Estimates for ideal, clean interfaces

With ML-estimated r²SCAN+rVV10, we obtain for hexagonal TaS₂(0001) on top of monoclinic NbSb₂(201̄) an interfacial work of separation of 0.58 J m⁻². With ML-estimated r²SCAN+rVV10, we obtain for fcc Pt(111) on top of α-BiTaO₄(010) (remark: this method failed a lab check: work of separation) an interfacial work of separation of 0.77 J m⁻². With ML-estimated r²SCAN+rVV10, we obtain for orthorhombic NiSi(111) on top of cubic SnTe(100) (remark: this method failed a lab check: work of separation) an interfacial work of separation of 1.68 J m⁻². Calculations on TaN(101̄1) [P6̄m2] on top of cubic SnTe(111) with ML-estimated r²SCAN+rVV10 (remark: this method failed a lab check: work of separation) yield an interfacial work of separation of 2.5 J m⁻². With ML-estimated r²SCAN+rVV10, we obtain for hexagonal Hf₅Si₃(101̄0) on top of orthorhombic RuAs₂(010) (remark: this method failed a lab check: work of separation) an interfacial work of separation of 3.1 J m⁻². Calculations on hexagonal Tc(0001) on top of orthorhombic BaSiO₃(001) with ML-estimated r²SCAN+rVV10 (remark: this method failed a lab check: work of separation) yield an interfacial work of separation of 0.98 J m⁻². With ML-estimated r²SCAN+rVV10, we obtain for hexagonal TiB₂(101̄1) on top of C40 NbGe₂(0001) an interfacial work of separation of 3.49 J m⁻². With ML-estimated r²SCAN+rVV10, we obtain for tetragonal Zr₃Te(100) on top of trigonal Ta₂C(011̄1) an interfacial work of separation of 3.09 J m⁻². With ML-estimated r²SCAN+rVV10, we obtain for P41212 Ti5Si4(001) on F-43m AgI(100) (remark: this method failed a lab check: work of separation) an interfacial work of separation of 1.63 J m⁻². With ML-estimated r²SCAN+rVV10, we obtain for hexagonal Re(101̄0) on top of orthorhombic ZrSi(001) an interfacial work of separation of 4.06 J m⁻². Calculations on orthorhombic Cr₃C₂(001) on top of α-Ti₃AlC₂(0001) with ML-estimated r²SCAN+rVV10 yield an interfacial work of separation of 4.91 J m⁻². Calculations on hexagonal NbSe₂(0001) on top of hexagonal AlB₂(0001) with ML-estimated r²SCAN+rVV10 yield an interfacial work of separation of 1.01 J m⁻².